- Rb3PaO4 in Cmmm: ML-HSE estimated E_g 4.11 eV
- ordered In0.5Ga1.5S3 in R-3: ML-HSE estimated E_g 1.97 eV
- SrMg2P5 in P-3m1: ML-GW (G₀W₀@r2SCAN) estimated E_g 1.38 eV
- Sr2Ag2BiAs in P-6m2: ML-HSE estimated E_g 0.00 eV
- NaGdThTe6 in Imm2: ML-HSE estimated E_g 0.00 eV
- RbNa2NbSe4 in I-42m: ML-HSEsol estimated E_g 2.47 eV
- Sr2V2OF10 in Cmce: ML-HSE estimated E_g 3.60 eV
- Lu2HfO5 in C2/c: ML-G0W0 with spin-orbit coupling estimated E_g 6.33 eV
- Dy2OS2 in Pnma: ML-GW (G₀W₀@r2SCAN) (remark: 4f levels left out) estimated E_g 3.60 eV
- FeAl2Te4 in R-3m: ML-HSE estimated E_g 1.52 eV
- Na3Sc2InS6 in C2/m: ML-HSE estimated E_g 2.86 eV
- SrLa2TeO7 in P21/m: ML-HSE estimated E_g 4.77 eV
- Ba2Ca3Nd4Be2PtO15 in C2/c: ML-HSE (remark: 4f levels left out) estimated E_g 4.32 eV
- BeB9O13(OH)3 in P1: ML-HSE estimated E_g 8.35 eV
- Na6U2Mo4O21 in P-1: ML-HSE estimated E_g 4.15 eV
- AlGePo in R-3m: ML-HSE estimated E_g 0.65 eV